Estimates from a network trained on simulations for real and hypothetical materials (not calculations):

Calculations on Ba7MgSr4Ir4O24 [P2] with ML-r²SCAN+U yield a predicted band gap of 0.77 eV.
With ML-HSE06, we obtain for N<sub>S</sub> in S3 Ta1 Tl1 [Pnma, No. 62] (remark: further charges may be stable) a transition level above valence band (0/-1) of 0.07 eV.
With an ML model of a dielectric-dependent hybrid + spin-orbit coupling, we obtain for KTaO3/Sr0.5Pb0.5ZrO3 on K0.5Na0.5Ta0.75Nb0.25O3(001) (remark: this method failed a lab check) an electron barrier from the first layer into the second of 1.39 eV.
With ML-r2SCAN, we obtain for the Ni impurity in Ta at T = 800 K a free energy of segregation to grain boundaries of -1.30 eV.
Calculations on SrCo3Ga2 [P6/mmm] with ML-r2SCAN yield a formation energy of -0.10 eV per atom.
With ML-r2SCAN, we obtain for NbB on ZnSe(110) an interface energy of 1.55 J/m².
With ML-vdW-DF-cx, we obtain for N2 Ti4 Zn1 [P6<sub>3</sub>/mmc, No. 194] a formation energy of -1.26 eV per atom.
Calculations on Ba3Nd2F12 [P-6] with ML-r2SCAN yield a hole mass of 17.0 m_e.
With ML-r2SCAN, we obtain for Ac4Be3O9 [P212121] a hole mass of 5.7 m_e.
Calculations on Ca3Nb6O11 [P-3m1] with ML-r²SCAN+rVV10 yield a bulk modulus of 168 GPa.
With ML-r²SCAN with HSE06 band edges, we obtain for N<sub>O</sub> in ordered Cd<sub>0.2</sub>Zn<sub>0.8</sub>O [I-4m2, No. 119] (in the growth regime where the defect forms most readily) (remark: further charges may be stable) a formation energy with Fermi level in mid gap of 3.02 eV.
Calculations on amorphous SiO<sub>2</sub>/HfO<sub>2</sub> with a mixed-oxide dipole layer (75% Gd, 25% V) with ML-r2SCAN (remark: a learned potential made the glass; this method failed a lab check; the HfO2 is largely crystalline) yield a threshold shift of -0.342 V.